# Predictions of a model fitted to DFT for known or invented materials

Li2Ta6Ti2O19 (space group Fmm2) was studied in ML-r²SCAN+U, where its hole mass equals 10.1 m_e.
CsMnIrH6 (space group P2_1/c) was studied in ML-r²SCAN, where its hole mass equals 11.5 m_e.
Y(HSeO2)3 (space group Pc) was studied in ML-r²SCAN, where its hole mass equals 3.4 m_e.
Within ML-r²SCAN, Ba6Zr4Bi2Ir2O21 (space group P3m1) is found to have a hole mass of 4.2 m_e.
C11H9ClN4OS2 (space group P-1) was studied in ML-r²SCAN+rVV10, where its hole mass equals 7.7 m_e.
Within ML-r²SCAN+U, Co3Rh(PO4)4 (space group Pm) is found to have a hole mass of 5.5 m_e.
Within ML-r²SCAN, Li4Si9PbO22 (space group P1) is found to have a hole mass of 11.4 m_e.
DyYGa2O6 (space group Fm-3m) was studied in ML-r²SCAN, where its hole mass equals 1.54 m_e.
Ba2Ac2Si2O9 (space group P2_1/c) was studied in ML-r²SCAN, where its hole mass equals 7.2 m_e.
Within ML-r²SCAN+rVV10, C16H12O5Zn (space group P2/c) is found to have a hole mass of 5.4 m_e.
Within ML-r²SCAN+rVV10, Rb2SrZn2S4 (space group C2/m) is found to have a hole mass of 1.26 m_e.
Within ML-r²SCAN, Cu3Ta7O19 (space group P6_3/m) is found to have a hole mass of 3.9 m_e.
Within ML-r²SCAN+U, V5Sb(AsO4)6 (space group P1) is found to have a hole mass of 16.4 m_e.
Within ML-r²SCAN, CsZnPdF6 (space group Imma) is found to have a hole mass of 1.98 m_e.
Within ML-r²SCAN, averaged at 300 K, over all directions, Ba2GdGaS5 (space group P-1) is found to have a mean hole mass of 1.32 mₑ.
NaAg2YCl6 (space group R3) was studied in ML-r²SCAN+rVV10, where its hole mass equals 3.3 m_e.